A fitted model's guesses for real and hypothetical materials.

When the (110) face of monoclinic Cl7Ga2SbTe4 in P2_1/c is calculated with ML-r²SCAN+rVV10, the surface energy is 0.16 J/m2.
When the (112) face of tetragonal Ca2Pd9Sc in P4/mmm is calculated with ML-DFT-r2SCAN, the surface energy is 1.33 J/m2.